Compound, Space group, Functional, Predicted band gap with spin-orbit coupling [eV]
LaZn(CrO4)(OH), P212121, ML-HSE06, 3.7